CaAg on Ge(001)
functional: ML-r2SCAN with HSE06 band edges
remark: this method failed a lab check
electron barrier: 0.3 eV

Co₃La₄(0001) (space group R-3m)
functional: an ML model of the study of adsorption in HSE06+D4 (starting from r2SCAN's structures)
adsorption energy of F by HSE06+D4: -2.7 eV

Ge₃KMn₅ (space group Cmcm)
functional: ML-r2SCAN
formation energy: -0.2 eV/atom

amorphous Si0.6Sr0.4O0.97N0.42 on InGaSb2
functional: ML-r2SCAN with hybrid band edges
remark: a learned potential made the glass; this method failed a lab check
electron barrier: 3.2 eV

C3H9NOSi (space group P21/c)
functional: ML-HSE06
electronic permittivity: 2.4

SmYTl2S4 (space group P3)
functional: ML-HSE06
remark: 4f levels left out
estimated band gap: 2.1 eV

CaK₂Te₂(103) (space group P4/nmm)
functional: ML-r2SCAN+rVV10
ionization potential: 4.1 eV

BaMg₂O₉PbTi₂ (space group Imma)
functional: ML-r2SCAN
remark: without LO-TO splitting
highest zone-center phonon: 747 cm-1